Estimated by a model fitted to DFT

The Pt interstitial in the +2 charge state in fluorite CaF2 was studied in surrogate r2SCAN, where its long-range migration barrier equals 2.07 eV.

Within surrogate HSE06, As interstitial, q = +3 in θ-Al2O3 is found to have a diffusion barrier of 1.11 eV.